ML estimates (not simulated directly)

formula	space group	case	functional	remark	result
Ag2InAlTe4	I-4	Mg on In's site	ML-DD-RSH-CAM	further charges may be stable	transition level above valence band (0/-1) 0.03 eV
interface of YSc$_{0.25}$In$_{0.75}$O$_{3}$ with SrTi$_{0.75}$Ge$_{0.25}$O$_{3}$ grown on SrTiO$_{3}$(001)	-	-	an ML model of a dielectric-dependent hybrid+SOC	this method failed a lab check	hole barrier from the first layer into the second -0.08 eV